These calculated values have been blurred a little, so none is exact.

Q: What is the approximate r2SCAN meta-GGA migration barrier (within the (0 0 1) plane) for migration of the N(O)–V(O) pair in lanthanum(III) oxide (P-3m1, hexagonal, singly negative) (remark: At the highest saddle the closed shell isn't the lowest electronic state)? A: about 1.98 eV.
Approximate r2SCAN meta-GGA migration barrier (along [1 1 0]) for migration of the H interstitial in titanium disilicide (Fddd, C54): 0.2 eV.
Approximate r2SCAN meta-GGA migration barrier (in all three dimensions) for Zn migration by the interstitial mechanism in Sc2O3 (Ia-3, bixbyite, charge +2): about 0.50 eV.
With approximate r2SCAN meta-GGA, the migration barrier (in all three dimensions) for migration of the H interstitial in yttrium(III) oxide (Ia-3, bixbyite, singly positive) is about 0.68 eV.
We consider migration of the Sb(Si)–V(Si) pair in carborundum (P63mc, 4H, doubly negative, unpaired electrons: 1), for which the approximate r2SCAN meta-GGA migration barrier (at least along [1 2 0]) is about 2.7 eV.
With exchange and correlation described by approximate HSE06 hybrid DFT, the migration barrier (in all three dimensions) for migration of the O interstitial in cadmium(II) telluride (net charge 0) is about 0.93 eV.
Here the migration barrier (along [0 0 1]) for migration of the W interstitial in germanium oxide (P42/mnm, rutile, triply positive, unpaired electrons: 1) is given by approximate HSE06 hybrid DFT as 2.0 eV.
We consider Ga migration by the interstitial mechanism in ZrO2 (P21/c, monoclinic, charge +3), for which the approximate r2SCAN meta-GGA migration barrier (within the (1 0 0) plane) is about 2.2 eV.
The short answer is that the approximate HSE06 hybrid DFT migration barrier (in all three dimensions) for migration of the Be(Zn)–V(Zn) pair in zinc(II) selenide (doubly negative) is about 2.15 eV.
According to approximate r2SCAN meta-GGA, the migration barrier (along [0 1 0]) for migration of the W interstitial in indium gallium zinc oxide (P2/m, ordered crystalline, net charge +6) (remark: In r2SCAN a form with the displaced host atom further from the guest, or the host further rearranged, lies up to 2.0 eV below the lowest compact form) equals about 1.5 eV.
